Predictions of a model fitted to DFT for materials that may not exist (not calculations).

Q: What does ML-r²SCAN+rVV10 give for Nb2TeSe3I4 [P-1]?
A: The m_e* is 1.66 m_e.

Q: What does ML-r2SCAN meta-GGA give for amorphous Ni45Si21Zr34 (remark: a learned potential made the glass; the modulus is about 15% above a fully relaxed glass's)?
A: The Young's modulus E is 128 GPa.

Task: estimate the ML-r2SCAN meta-GGA result for the (010) Sc3Ir4Al surface [Pmmm, #47].
Answer: workfunction 4.26 eV

Q: What does ML-r²SCAN with HSE06's shift give for amorphous Ti0.48Zr0.3La0.22O1.89 (remark: a learned potential made the glass; this method failed a lab check)?
A: The estimated band gap energy by the Tauc method is 4.36 eV.

Task: estimate the ML-r2SCAN meta-GGA result for the lead–yttrium anti-site defect pair in YPb3 [Pm-3m, #221] (charge: 0).
Answer: energy required to interchange two atoms on nearby lattice sites 1.56 eV

Task: estimate the ML-r²SCAN+rVV10 result for amorphous La0.69Si0.31OxNy (N/(N+O) = 0.2) (remark: a learned potential made the glass).
Answer: density ρ 5.50 g/cc

Task: estimate the ML-r2SCAN meta-GGA result for amorphous B0.47Ta0.44Ca0.09O1.895 (remark: a learned potential made the glass).
Answer: static relative permittivity 10.9

Task: estimate the ML-r2SCAN meta-GGA result for amorphous Zr30Te30Se40 (remark: a learned potential made the glass).
Answer: static relative permittivity 22.0